Estimated by a model fitted to DFT

Crystal, Space group, Case, Method, Result
4H-SiC, P63mc, Ba on C's site next to P on Si's site, ML-estimated HSE06, "pair binding energy (Ba_C (q = -2) + P_Si (q = +1) → (Ba_C–P_Si) (q = -1), positive means attraction) 2.08 eV"
Ga1 In1 O4 Zn1, "P2/m, #10", "(Nb_Ga + Sc_In) complex, atomically ordered alloy", ML-estimated HSE06, "pair binding energy (Nb_Ga (q = +2) + Sc_In (q = 0) → (Nb_Ga–Sc_In) (q = +2), positive means attraction) 0.15 eV"